# Machine-learning estimates for materials that may not exist (not simulated directly)

ML-r2SCAN+rVV10 predicts that OS (P3121) has a bulk modulus of 14 GPa. ML-DFT-r2SCAN gives KC3ON4H (Fdd2) an electronic permittivity of 2.7. ML-r2SCAN with HSE06's shift predicts that melt-quenched amorphous tantalum hafnium niobium oxide (Ta0.81Hf0.14Nb0.05O2.43) (remark: a learned potential made the glass; this method failed a lab check) has an estimated Tauc gap of 4.6 eV. ML-DFT-r2SCAN gives Fe and As on each other's sites in Nb4Fe6BiAs (P63/mmc) (charge: 0) an energy to exchange two nearby atoms of 1.1 eV.